# Neural-network predictions for materials that may not exist (not first-principles results)

Formula & Space group & Functional & Result \\
\hline
Ba2V2O7 & C2/c & ML-r²SCAN & r2SCAN high-frequency relative permittivity 3.25 \\
BaCa2P2 & P-3m1 & ML-r²SCAN & r2SCAN high-frequency relative permittivity 6.13 \\
Zn(ClO3)2 & P21 & ML-r²SCAN & electronic part of the relative permittivity (εel) 2.75 \\
YAc3Be4O10 & P1 & ML-r²SCAN & electronic part of the relative permittivity (εel) 3.96 \\